Neural-network predictions for real and hypothetical materials:

ML-r²SCAN gives a dilute Mn solute in Hf (space group P63/mmc) a dissolution energy from the elemental solute of 0.42 eV. ML-r²SCAN predicts that the dilute limit of Ta doping in Cu (space group P6<sub>3</sub>/mmc, no. 194) has a dissolution energy from the elemental solute of 1.39 eV. ML-r²SCAN predicts that the dilute limit of Mo doping in Ga (space group I4<sub>1</sub>/amd, no. 141) has a dissolution energy from the elemental solute of 0.47 eV.